- Rb3CaMg5Al3P8 [P1]: ML-r²SCAN formation energy from the elements -0.84 eV/atom
- Tb2NiGe4Rh [No. 2]: ML-r²SCAN formation energy from the elements -0.80 eV/atom
- Ti8Co2ZnC8 [No. 139]: ML-r²SCAN formation energy from the elements -0.75 eV/atom
- Na2LiUO4 [No. 139]: ML-r2SCAN+U formation energy from the elements -2.70 eV/atom